# ML estimates for real and hypothetical materials (not first-principles results)

rhombohedral MoB2(10-11) with an orthorhombic IrSi(101) overlayer, coincidence cell 3 / ML-r²SCAN+rVV10 (remark: this method failed a lab check) / work of separation: 3.83 J m⁻²